Output of a DFT surrogate for real and hypothetical materials:

* Ti alloyed with Se (T = 600 K): ML-DFT-r2SCAN segregation free energy at grain boundaries (ΔF_seg) -0.59 eV
* Cu alloyed with Hf (T = 450 K): ML-DFT-r2SCAN segregation free energy at grain boundaries (ΔF_seg) -0.87 eV
* Ni alloyed with Ti (T = 550 K): ML-DFT-r2SCAN segregation free energy at grain boundaries (ΔF_seg) -0.41 eV
* P in Al at 450 K: ML-DFT-r2SCAN segregation free energy at grain boundaries (ΔF_seg) -0.61 eV
* Mo alloyed with N (T = 650 K): ML-DFT-r2SCAN segregation free energy at grain boundaries (ΔF_seg) -2.13 eV
* Ag alloyed with Ba (T = 500 K): ML-DFT-r2SCAN segregation free energy at grain boundaries (ΔF_seg) -1.41 eV
* Ni alloyed with Se (T = 800 K): ML-DFT-r2SCAN segregation free energy at grain boundaries (ΔF_seg) -0.88 eV
* P in Mo at 750 K: ML-DFT-r2SCAN segregation free energy at grain boundaries (ΔF_seg) -1.78 eV
* Pt alloyed with Ir (T = 900 K): ML-DFT-r2SCAN segregation free energy at grain boundaries (ΔF_seg) 0.05 eV
* P solute in hcp Co at 650 K: ML-DFT-r2SCAN segregation free energy at grain boundaries (ΔF_seg) -0.78 eV
* Cu alloyed with Rh (T = 450 K): ML-DFT-r2SCAN segregation free energy at grain boundaries (ΔF_seg) -0.13 eV
* Al alloyed with La (T = 450 K): ML-DFT-r2SCAN segregation free energy at grain boundaries (ΔF_seg) -1.82 eV
* Cl in Al at 600 K: ML-DFT-r2SCAN segregation free energy at grain boundaries (ΔF_seg) -1.41 eV
* Mg solute in hcp Co at 500 K: ML-DFT-r2SCAN segregation free energy at grain boundaries (ΔF_seg) -0.47 eV
* Rh alloyed with As (T = 700 K): ML-DFT-r2SCAN segregation free energy at grain boundaries (ΔF_seg) -0.86 eV
* Zr solute in hcp Co at 750 K: ML-DFT-r2SCAN segregation free energy at grain boundaries (ΔF_seg) -0.89 eV
* Ru alloyed with Zr (T = 700 K): ML-DFT-r2SCAN segregation free energy at grain boundaries (ΔF_seg) -0.62 eV
* Ti alloyed with O (T = 450 K): ML-DFT-r2SCAN segregation free energy at grain boundaries (ΔF_seg) -0.12 eV
* Al alloyed with Pt (T = 900 K): ML-DFT-r2SCAN segregation free energy at grain boundaries (ΔF_seg) -0.55 eV
* Ti alloyed with In (T = 600 K): ML-DFT-r2SCAN segregation free energy at grain boundaries (ΔF_seg) -0.23 eV
* Mo alloyed with Co (T = 900 K): ML-DFT-r2SCAN segregation free energy at grain boundaries (ΔF_seg) -1.02 eV
* Al alloyed with Zr (T = 800 K): ML-DFT-r2SCAN segregation free energy at grain boundaries (ΔF_seg) -0.43 eV
* Al alloyed with Mo (T = 400 K): ML-DFT-r2SCAN segregation free energy at grain boundaries (ΔF_seg) -0.36 eV
* Cu alloyed with Sc (T = 650 K): ML-DFT-r2SCAN segregation free energy at grain boundaries (ΔF_seg) -0.81 eV